compound  theory  remark  work of separation [J/m^2]
cubic LaMg2(110) on hexagonal GaP(11-20)  ML-r²SCAN+rVV10  this method failed a lab check  1.98
cubic Xe(100) on tetragonal PbF4(001)  ML-r²SCAN+rVV10  this method failed a lab check  0.16
orthorhombic Mo2C(010) on rhombohedral MgB9N(0001)  ML-r²SCAN+rVV10  this method failed a lab check  4.01
hexagonal Sc2O2S(0001) on pyrochlore-type La2Zr2O7(110)  ML-r²SCAN+rVV10  this method failed a lab check  1.01